Surrogate-model predictions

ML-predicted r²SCAN+rVV10 gives a film of Ag (001) on TiSi (210) (FeB type) (remark: this method has passed no lab check, and failed one on pairs that react) a work of separation W$_{sep}$ of 2.12 J/m².